# Surrogate-model predictions for real and hypothetical materials (not calculations)

When ordered Ba$_{0.25}$Sr$_{0.75}$LaSb$_2$ in Pc is calculated with ML-r2SCAN+rVV10, the bulk elastic modulus is 45 GPa.
We ran ML-HSE06 on amorphous Ga19Ge7S74 (remark: a learned potential made the glass) and found that its predicted band gap (tail states excluded) is 2.5 eV.